# Output of a DFT surrogate for known or invented materials

We ran ML-r2SCAN on TaNb₆Al [Pmm2] and found that its lowest plasmon is 20.3 eV.

We ran ML-r2SCAN on Sc4Al8Os9Ru3 [Cm] and found that its lowest plasmon is 20.5 eV.

When BaCaMg6Zn16 [P2/m] is calculated with ML-r2SCAN, the lowest plasmon is 11.3 eV.

When La₂C₂Te [C2/c] is calculated with ML-r2SCAN, the lowest plasmon is 11.4 eV.

We ran ML-r2SCAN on W₂AlSi [Amm2] and found that its lowest plasmon is 22.4 eV.

When La₃Cu₂Zn₄ [C2/m] is calculated with ML-r2SCAN, the lowest plasmon is 12.1 eV.

When SrSc₂Sb₂O [P4/mmm] is calculated with ML-r²SCAN+rVV10, the lowest plasmon is 13.1 eV.

We ran ML-r2SCAN on Mg2Ge3 [Fdd2] and found that its lowest plasmon is 14.9 eV.